formula & space group & functional & formation enthalpy [eV/atom] \\
\hline
Er(OH)Se & P-1 & ML-r2SCAN+rVV10 & -2.24 \\
MgInPTe & R3m, No. 160 & ML-HSEsol & -0.62 \\
Ba₅Sc₆Mn₉Al₄₅ & P4/nmm, No. 129 & ML-r2SCAN & -0.33 \\
Pt2AuH2 & I4/mmm & ML-r2SCAN & 0.03 \\
Y₄Ir₃Pd & P4/mmm, No. 123 & ML-r2SCAN & -0.89 \\
LaY3Cu2 & P4/mmm & ML-r2SCAN & -0.11 \\
Sc₈CoNi₂ & C2/m, No. 12 & ML-r2SCAN & -0.19 \\
AgIn₈As₇S₃₂ & P1, No. 1 & ML-r2SCAN+rVV10 & -0.28 \\
Ca₃Pd₇Si₄ & C2/m, No. 12 & ML-r2SCAN & -0.79 \\
Rb₇NaI₇Cl & C2/m, No. 12 & ML-r2SCAN & -1.73 \\
CuInSbN₄ & P1, No. 1 & ML-r2SCAN+rVV10 & 0.20 \\
strontium pyrophosphate & C2/m, No. 12 & ML-r2SCAN & -3.00 \\